Task: estimate the ML-r²SCAN result for the (331) Ga6BeGeAs8 surface (space group F-43m, cubic).
Answer: surface energy per unit area 0.9 J/m^2

Task: estimate the ML-r²SCAN result for the (10-10) CuPtIrGe2 surface (space group P3m1, trigonal).
Answer: surface energy per unit area 1.2 J/m^2

Q: What does ML-r²SCAN give for the (001) surface of Mg2BiTaO6 (space group P21)?
A: The surface energy per unit area is 1.0 J/m^2.

Q: What does ML-r2SCAN+rVV10 give for the (111) Sn5La12S28 surface (space group P1, triclinic)?
A: The surface energy per unit area is 0.7 J/m^2.

Task: estimate the ML-r2SCAN+rVV10 result for the (10-14) HfY2CaSe6 surface (space group R-3m, rhombohedral).
Answer: surface energy per unit area 0.6 J/m^2

Task: estimate the ML-r2SCAN+rVV10 result for the (011) surface of MgCrP2O7 (space group P21/c).
Answer: surface energy per unit area 0.9 J/m^2

Task: estimate the ML-GGA-PBEsol result for a (101)-oriented surface of strontium chromite (SrCrO3) (space group P4/mmm, tetragonal).
Answer: surface energy per unit area 1.1 J/m^2

Q: What does ML-r2SCAN+rVV10 give for the (11-1) Ba5TlI5 surface (space group C2/m, monoclinic)?
A: The surface energy per unit area is 0.3 J/m^2.

Q: What does ML-r2SCAN+rVV10 give for the (001) Sn2AgLa2RbTe3Se3 surface (space group C2/m, monoclinic)?
A: The surface energy per unit area is 0.3 J/m^2.

Task: estimate the ML-r2SCAN+rVV10 result for the (001) IrLaSi surface (space group P4/nmm, tetragonal).
Answer: surface energy per unit area 0.5 J/m^2

Q: What does ML-r²SCAN give for the (010) ZnMg6Sb surface (space group Amm2, orthorhombic)?
A: The surface energy per unit area is 0.6 J/m^2.

Task: estimate the ML-r2SCAN+rVV10 result for the (122) surface of ZnCdSe2 (space group Pmn21).
Answer: surface energy per unit area 0.5 J/m^2